- Mg0.125Zn0.875O/In0.1875Ga0.8125N on In0.375Al0.625N(0001): ML-HSE06 + SOC (remark: this method failed a lab check) valence band offset (Mg₀.₁₂₅Zn₀.₈₇₅O relative to In₀.₁₈₇₅Ga₀.₈₁₂₅N) -0.21 eV